formula  space group  case  functional  remark  result
LaAl0.25In0.75O3/BiScO3 on BiScO3(001)  -  -  an ML model of a dielectric-dependent hybrid + spin-orbit coupling  this method failed a lab check  electron barrier from the first layer into the second -1.19 eV
TlBr<sub>4</sub>Cl  I4<sub>1</sub>/amd  -  ML-r²SCAN+rVV10  -  mean electron effective mass 0.51 m_e
ZrZn8Ga7  Pm-3m  (321) surface  ML-DFT-r2SCAN  -  surface energy 0.71 J/m2
TlCr3Se5  C2/m  -  ML-DFT-r2SCAN  without LO-TO splitting  highest zone-center phonon frequency 295 cm-1
fcc Ni (111) on top of cubic BP (110), fit 3  -  -  ML-r²SCAN+rVV10 with HSE06 band edges  this method failed a lab check  electron barrier 1.27 eV
amorphous Zn56In32W12 oxide  -  -  ML-r²SCAN+rVV10  a learned potential made the glass  density 6.42 g/cm³
Li<sub>3</sub>AlV<sub>2</sub>O<sub>8</sub>  P1  neutral O vacancy defect (Va<sub>O</sub>), O-rich  ML-DFT-r2SCAN  -  formation energy 4.66 eV
largely disordered Ti3Sc on amorphous HfO2  -  -  ML-DFT-r2SCAN  a learned potential made the glass  unrelaxed work of separation 4.57 J/m²
PdCrIrO<sub>6</sub>  P-1  -  ML-DFT-r2SCAN  -  formation energy -1.18 eV/atom
NdMoO<sub>4</sub>Cl  Pbam  -  ML-DFT-r2SCAN  -  static dielectric constant 10.9
crystalline WZrN<sub>2</sub> deposited on a-Al<sub>2</sub>O<sub>3</sub>, with 4.5 O/nm² at the interface  -  -  ML-DFT-r2SCAN  a learned potential made the glass  unrelaxed work of separation 4.06 J/m²
CdSn<sub>2</sub>O<sub>3</sub>  Pnma  F atom occupying an O lattice site (FO), in the growth that favours it most  ML-r²SCAN with HSE06 band edges  further charges may be stable  formation energy with Fermi level in mid gap 0.26 eV